Surrogate-model predictions

formula & theory & remark & ideal work of separation [J/m2] \\
\hline
KN₃(112) on top of BeO(101̄0) & ML-r2SCAN+rVV10 & - & 0.67 \\
Pm-3n Nb3Au(100) on P63/mmc Lu(10-10) & ML-r2SCAN+rVV10 & - & 3.73 \\
Al(111) on top of RbNdS₂(101̄1) & ML-r2SCAN+rVV10 & this method failed a lab check: work of separation & 0.42 \\
P63/mmc Ti(10-10) on P-1 HfZrO4(110) [baddeleyite (110)] & ML-r2SCAN+rVV10 & this method failed a lab check: work of separation & 2.77 \\